Properties predicted by machine learning for possibly hypothetical materials

Na(110) on top of C49-type TiSi₂(111) was studied in ML-r²SCAN+rVV10 (remark: this method failed a lab check), where its work of separation equals 1.17 J/m².
Within ML-r²SCAN+rVV10, Cu(111) on top of Ta₂C(0001) (remark: this method failed a lab check) is found to have a work of separation of 4.43 J/m².